# Output of a DFT surrogate for known or invented materials (not simulated directly)

[ML-r2SCAN+rVV10] BaHo2ThP2O11 [Pbcn, No. 60] (remark: without LO-TO splitting): highest Γ-point phonon frequency = 1059 cm-1
[an ML model of the study of a defect (r2SCAN, against HSE06's band edges, with one trapped carrier's self-interaction removed)] Sr3ScInSb4 [P212121], Ni on Sr's site (remark: further charges may be stable): defect formation enthalpy at mid-gap EF under the growth conditions most favourable to the defect = 2.04 eV
[ML-r2SCAN] Co3Au4Ga [I4/mmm], (112) surface: work function Φ = 4.72 eV
[ML-r2SCAN with HSE06 band edges] PtSn on CdTe(110) (remark: this method failed a lab check): electron barrier height = 0.30 eV
[ML-r2SCAN+rVV10] C12H9CdCl2N3 [P-1]: estimated band gap Eg = 2.66 eV
[ML-r2SCAN+rVV10] Rh(001) on a TaN(11−20) (ε-TaN type) substrate (remark: this method failed a lab check): separation work = 3.38 J/m2
[ML-r2SCAN+rVV10] amorphous silicon boron oxynitride (B/(Si+B) = 0.06, N/(N+O) = 0.85) (remark: a learned potential made the glass): Young modulus = 234 GPa
[ML-r2SCAN] Mg2Sc12C2S2N9 [C2/m, No. 12]: formation energy per atom = -1.86 eV/atom
[ML-HSE06] YPu2PPt7 [I41/amd]: estimated band gap Eg = 0.00 eV
[ML-r2SCAN+rVV10] 2L-HfS2 (remark: this method failed a lab check): work of adhesion (Wad) = 0.273 J/m2
[ML-HSE06+SOC] SiSn (12.5% Sn)/SiGe (81.25% Ge) heterojunction on a (110) Si substrate (remark: this method failed a lab check): barrier height for holes going from Si0.875Sn0.125 to Si0.1875Ge0.8125 = -0.35 eV
[ML-r2SCAN+rVV10] TiN(001) on Ti-ended Ti2AlN(0001) (211 MAX structure) (remark: this method failed a lab check): separation work = 3.10 J/m2
[ML-r2SCAN+rVV10] monoclinic CuAl(11-2) grown on monoclinic VS4(11-1) (remark: this method failed a lab check): ideal work of separation (W_sep) = 1.23 J/m2
[ML-RPBE] ScGa2Ge (scandium gallium germanide) [P63/mmc, No. 194], (11-20) facet: sulfur adsorption energy calculated with the RPBE functional = -1.59 eV
[ML-r2SCAN] C11H12ClN3O [P3m1, No. 156]: estimated band gap Eg = 3.24 eV
[ML-r2SCAN] La2RuSn4 intermetallic [Amm2, No. 38], (101) facet: work function Φ = 3.67 eV
[ML-r2SCAN+rVV10] CsNiThSe3 (cesium nickel thorium selenide) [P-1, No. 2]: hole mass = 5.9 mₑ
[ML-r2SCAN] K6CrTe2 (potassium chromium telluride) [P-62m, No. 189]: K0 = 11.9 GPa
[ML-r2SCAN] Zr6Nb4Co2As3N9 [R3m]: formation energy per atom = -1.36 eV/atom
[ML-r2SCAN] Pd in Ru at 450 K: ΔG_seg (bulk → GB) = -0.39 eV
[ML-r2SCAN on a learned potential's paths] Cd(OCN)2 [P-3m1, No. 164], migration of the O vacancy, ion charge: -2, path: the easiest: E_mig = 0.91 eV
[ML-r2SCAN+U] Li4Mn3Bi5O16 (lithium manganese bismuth oxide) [Cm, No. 8]: K0 = 84 GPa
[ML-HSE06] AgCaScF6 [P-31c]: estimated band gap Eg = 5.22 eV
[ML-r2SCAN+rVV10 with HSE06 band edges] monolayer TiS3 on Ca2N (remark: this method failed a lab check): electron barrier height = 0.13 eV
[ML-r2SCAN+rVV10] Se4Ni3Sb8 [I-42m, No. 121]: unscreened plasma frequency = 3.18 eV
[ML-r2SCAN+rVV10] AgBiSe2 (silver bismuth selenide) [Fd-3m, No. 227] (remark: without LO-TO splitting): highest Γ-point phonon frequency = 150 cm-1
[ML-r2SCAN] EuSnCl4 (europium tin chloride) [P2/m, No. 10]: modulus of elasticity in shear = 6.5 GPa
[ML-r2SCAN+rVV10] Cu3Ru4O12 (copper ruthenium oxide) [Im-3, No. 204]: estimated band gap Eg = 0.00 eV
[ML-r2SCAN] Mn3CuGa3 [C2/m]: ρ(300 K) = 45.8 μΩ·cm
[ML-HSE06+SOC] GaSb/AlGaSb (12.5% Al) heterojunction on a (001) In0.125Al0.875Sb substrate (remark: this method failed a lab check): barrier height for holes going from GaSb to Al0.125Ga0.875Sb = 0.07 eV
[ML-r2SCAN+rVV10] P63/mmc BN(0001) on P42/nmc ZrO2(100) (remark: this method failed a lab check): ideal work of separation (W_sep) = 0.49 J/m2
[ML-HSE06] LiPaGeS4 [Imma, No. 74], Sb-for-Ge substitution (Sb_Ge) (remark: further charges may be stable): transition level ε(+1/0) measured from the VBM = 1.36 eV